# Values estimated by a neural network for real and hypothetical materials (not first-principles results)

| formula | theory | remark | work of separation [J m⁻²] |
|---|---|---|---|
| Bi₄Se₃ (0001) [R3̄m] on SnO₂ (110) [P4₂/mnm] | ML-r2SCAN+rVV10 | this method failed a lab check | 0.57 |
| LaSF (001) [P4/nmm] on MgTe (101̄0) [P6₃mc] | ML-r2SCAN+rVV10 | this method failed a lab check | 0.45 |